Estimates for ideal, clean interfaces

orthorhombic AgCuS(110) with a cubic SrTiO3(100) overlayer was studied in surrogate r2SCAN+rVV10, where its ideal work of separation (W_sep) equals 0.88 J/m^2.
Within surrogate r2SCAN+rVV10, tetragonal Ba3TiS5(001) with a hexagonal Ta2GaC(0001) overlayer (remark: this method failed a lab check: work of separation) is found to have an ideal work of separation (W_sep) of 1.5 J/m^2.
Within surrogate r2SCAN+rVV10, olivine-type Ca2GeO4(010) with a chalcopyrite CaGeN2(001) overlayer is found to have an ideal work of separation (W_sep) of 2.12 J/m^2.
Within surrogate r2SCAN+rVV10, perovskite GdScO3(001) with a tetragonal CuAlS2(101) overlayer is found to have an ideal work of separation (W_sep) of 1.68 J/m^2.
Within surrogate r2SCAN+rVV10, P63/mmc Ti2GaN(0001) on Pm-3m LaPd3(100) is found to have an ideal work of separation (W_sep) of 4.71 J/m^2.
P63/mmc Sm(0001) on Fd-3m HfW2(111) was studied in surrogate r2SCAN+rVV10, where its ideal work of separation (W_sep) equals 3.75 J/m^2.
P-62m Pd2Ge(10-10) on P63/m Nb3Se4(10-10) was studied in surrogate r2SCAN+rVV10, where its ideal work of separation (W_sep) equals 1.74 J/m^2.
tetragonal TlInTe2(211) with a cubic SrS(100) overlayer was studied in surrogate r2SCAN+rVV10, where its ideal work of separation (W_sep) equals 0.46 J/m^2.